Im-3m Nb(110) on Fm-3m BaO(100) was studied in ML-r2SCAN+rVV10 with HSE06 band edges (remark: this method failed a lab check), where its electron barrier equals -0.01 eV.
GeSrMgON glass (31.1 at.% Ge, 3.3 at.% Sr, 2.2 at.% Mg, 54.5 at.% O and 8.9 at.% N) was studied in an ML model of a learned potential, where its density equals 3.71 g/cm³.
Cu2TiTe3 [#12] was studied in ML-DFT-r2SCAN, where its plasma frequency equals 0.50 eV.
Within ML-r2SCAN+rVV10, monolayer WSSe (Se side down) on NiSi2(110) is found to have a unrelaxed work of separation of 0.36 J/m².
Within ML-r2SCAN, from the Fermi surface, Mg4Si5P6Ir6Pt6 [Cmmm] is found to have a mean plasma frequency of 2.85 eV.
Ni(BF4)F [#15] was studied in ML-DFT-HSE06, where its electronic permittivity equals 1.98.
Within ML-r2SCAN+rVV10, GdLuN2 [#12] is found to have a mean electron effective mass of 0.241 electron masses.
Within ML-DFT-r2SCAN, Dy2Ir2O7 [#227] (remark: 4f levels left out) is found to have an estimated band gap of 0.00 eV.